{"formula": "AlGa2AsS3", "sg": "Cm, No. 8", "xc": "ML-r²SCAN", "predicted bandgap energy [eV]": 1.44}
{"formula": "AcTaN2S", "sg": "P4mm", "case": "(001) surface", "xc": "ML-r²SCAN+D4", "ionization potential (IP) [eV]": 5.62}
{"formula": "Os2Ga4Zn8LuNd2La6", "sg": "Immm, No. 71", "xc": "ML-r²SCAN", "bulk modulus [GPa]": 67}
{"formula": "silicon disulfide", "sg": "Ibam, No. 72", "case": "S-site As (As(S))", "xc": "ML-DD-RSH-CAM", "remark": "further charges may be stable", "(0/−1) acceptor level above the valence band [eV]": 2.90}